| crystal | symmetry | system | method | E_f (close antisite pair) [eV] |
|---|---|---|---|---|
| ordered Ga0.5Al0.5Sb | I-42d, #122 | Al–Ga antisite pair, charge: 0 | ML-r2SCAN+rVV10 | 0.05 |
| SrRh2P4 | Fddd, #70 | Rh–Sr antisite pair, charge: 0 | ML-r²SCAN | 4.56 |
| CrGa2Sb2 | Ibam | Ga and Cr on each other's sites, charge: 0 | ML-r²SCAN | 1.73 |
| Hf14Co4SnBi3 | P-6, #174 | Co–Sn antisite pair, charge: 0 | ML-r²SCAN | 1.52 |
| MnFeO2 | P3m1 | Mn and Fe on each other's sites, charge: 0 | ML-r²SCAN | 0.23 |
| Co2FeGe | Fm-3m, #225 | Co–Fe antisite pair, charge: 0 | ML-r²SCAN | 0.86 |
| MgNiB8O14 | Amm2, #38 | Ni–Mg antisite pair, charge: 0 | ML-r²SCAN | 0.15 |
| La2RhO4 | I41/acd | Rh and La on each other's sites, charge: 0 | ML-r²SCAN | 4.04 |
| OsSbO4 | P21/m, #11 | Sb–Os antisite pair, charge: 0 | ML-r²SCAN | 2.53 |
| TiW2 | I4/mmm, #139 | Ti–W antisite pair, charge: 0 | ML-r²SCAN | -0.08 |
| In3Mo2Al18 | Fd-3m | Al and In on each other's sites, charge: 0 | ML-r²SCAN | 0.48 |
| Mo5Cs3N8 | R-3m | Cs and Mo on each other's sites, charge: 0 | ML-r²SCAN | 6.04 |
| CaSi2Mo2C18 | Pm-3m, #221 | Mo–Si antisite pair, charge: 0 | ML-r²SCAN | 2.11 |
| Hf7Ga3Sn3 | Cmce | Sn and Hf on each other's sites, charge: 0 | ML-r²SCAN | 2.34 |
| Ag2ZnGeSe4 | Pmn21 | Ag and Zn on each other's sites, charge: 0 | ML-r²SCAN | 0.16 |
| Ca15Y4Ta11O46 | Pmm2, #25 | Ta–Ca antisite pair, charge: 0 | ML-r²SCAN | 2.11 |
| Ag4(SeO4)I2 | Pna21, #33 | Ag–Se antisite pair, charge: 0 | ML-r²SCAN | 3.76 |
| IrCu3 | Pm-3m | Cu and Ir on each other's sites, charge: 0 | ML-r²SCAN | -0.16 |
| Na2MgCdP2 | P3m1, #156 | Cd–Mg antisite pair, charge: 0 | ML-r2SCAN+rVV10 | 0.05 |
| SiSbS3 | P-1 | Si and Sb on each other's sites, charge: 0 | ML-r2SCAN+rVV10 | 2.41 |
| ordered Al0.5Ga0.5N | Pmc21, #26 | Ga–Al antisite pair, charge: 0 | ML-r²SCAN | 0.06 |
| UCu4Au | F-43m, #216 | U–Au antisite pair, charge: 0 | ML-r²SCAN | 1.62 |
| Cu3AlS4 | I-42m | Cu and Al on each other's sites, charge: 0 | ML-r²SCAN | 0.54 |
| SrNiCr4 | Cmcm | Cr and Ni on each other's sites, charge: 0 | ML-r²SCAN | 0.80 |
| Pd2Ag3 | P-3m1, #164 | Ag–Pd antisite pair, charge: 0 | ML-r²SCAN | 0.03 |
| Y3NC | Pm-3m, #221 | N–Y antisite pair, charge: 0 | ML-r²SCAN | 9.38 |
| Cr4PdZn6 | Cmmm, #65 | Pd–Cr antisite pair, charge: 0 | ML-r²SCAN | 0.15 |
| CaCo(SO4)2 | C2/m, #12 | S–Ca antisite pair, charge: 0 | ML-r2SCAN+U | 5.63 |
| Mg2Ge | Fm-3m, #225 | Mg–Ge antisite pair, charge: 0 | ML-r²SCAN | 4.61 |
| WRu3 | Pmm2, #25 | W–Ru antisite pair, charge: 0 | ML-r²SCAN | -0.17 |
| Hg2P2O7·2H2O | P-1, #2 | H–Hg antisite pair, charge: 0 | ML-r²SCAN | 1.29 |
| MgUInIr2Pt4 | P4/nmm, #129 | Ir–Mg antisite pair, charge: 0 | ML-r²SCAN | 0.99 |